Surrogate-model predictions

## monoclinic hafnium oxide (space group P2$_{1}$/c, #14), vacancy-mediated In diffusion on the Hf sublattice, -5 charge state
surrogate r²SCAN results
migration barrier: 2.47 eV